Approximate values from a learned model for possibly hypothetical materials (not simulated directly):

Hg0.5625Cd0.4375S0.75Se0.25/In0.375Al0.5625Ga0.0625As on GaAs0.875P0.125(001); ML-HSE06+SOC (remark: this method failed a lab check); hole barrier from the first layer into the second: -0.48 eV